Surrogate-model predictions for real and hypothetical materials (not simulated directly).

When Ca4Zr4Nb4AlZn3 [Fmmm, #69] is calculated with ML-r2SCAN meta-GGA, the absorption of a small sphere in water (700 to 1350 nm) is 4.93 μm²/μm³.